Output of a DFT surrogate (not simulated directly)

* lithium manganese chromium oxide (LiMnCrO4) [P4_122], for T = 300 K: ML-r2SCAN+U lattice thermal conductivity without isotope scattering 27.7 W/m-K
* GaAlAs2 [P-4m2], As on Al's site: ML-HSE (remark: further charges may be stable) ε(+/0) − Ev 1.00 eV